Output of a DFT surrogate (not simulated directly).

ML-DFT (r2SCAN) run on H2O3PSc (Pna21, no. 33) (remark: without LO-TO splitting) finished: top optical phonon = 2682 cm-1
ML-r²SCAN+rVV10 run on amorphous Ti32Al29Ge27Ni12 oxide (remark: a learned potential made the glass) finished: density = 4.0 g/cm³
ML-DFT (r2SCAN) run on OsTa5 (C2/m, no. 12) finished: bulk modulus = 237 GPa
ML-DFT (r2SCAN) run on Ba2O5Sb2 (Pnma, no. 62) finished: energy of formation = -2.2 eV/atom
ML-r²SCAN+U run on Fe4In2NiO14Sb (Cmmm, no. 65) finished: mean electron mass = 2.3 m_e
ML-r²SCAN, quasi-harmonic to first order run on GaGe3Ti4 (P63/mmc, no. 194) finished: mean linear thermal expansion at 300 K by r2SCAN = 10 10⁻⁶/K
ML-DFT (r2SCAN) run on Pd in Ta at 450 K finished: free energy of segregation to grain boundaries = -0.6 eV
ML-RPBE run on CTi2(10-1) surface (Pnma, no. 62) finished: adsorption energy of H by RPBE = -1.0 eV
an ML model of a dielectric-dependent hybrid + spin-orbit coupling run on β-(AlxGa1−x)2O3 (x = 0.125)/β-Al0.25In0.5Ga1.25O3 heterostructure, coherently strained to (001)-oriented β-Al0.5In0.5GaO3 (remark: this method failed a lab check) finished: hole barrier from the first layer into the second = -0.1 eV
ML-r²SCAN+rVV10 run on bilayer FeI3 (remark: this method failed a lab check) finished: work of separation = 0.21 J/m²
ML-DFT (r2SCAN) run on Bi6InPd21YZr5 (P4/nmm, no. 129) finished: plasma frequency = 2.9 eV
ML-DFT (r2SCAN) run on glassy Si–Ba–Mg–O–N (26.4 at.% Si, 10.9 at.% Ba, 4.6 at.% Mg, 37.8 at.% O and 20.3 at.% N) (remark: a learned potential made the glass) finished: static dielectric constant = 10